Surrogate-model predictions

| Crystal | Space group | Case | Theory | Result |
|---|---|---|---|---|
| 2H-WS2 | P6_3/mmc, no. 194 | Cl(S)–Ni(W) complex | ML-predicted HSE06 | binding energy (positive if they attract) (Cl_S(0) + Ni_W(-3) → Cl_S–Ni_W(-3)) 1.53 eV |
| 4H-SiC | P6_3mc, no. 186 | V(C)–F(i) complex | ML-predicted HSE06 | binding energy (positive if they attract) (v_C(+2) + F_i(-1) → v_C–F_i(+1)) 2.82 eV |
| θ-Al2O3 | C2/m, no. 12 | As(Al)–Li(i) complex | ML-estimated HSE06 | binding energy (positive if they attract) (As_Al(0) + Li_i(+1) → As_Al–Li_i(+1)) 0.25 eV |
| HfO2 | Pca21 | B on Hf's site next to Nb on Hf's site | ML-estimated HSE06 | binding energy (positive if they attract) (B_Hf(-2) + Nb_Hf(-1) → B_Hf–Nb_Hf(-3)) 0.11 eV |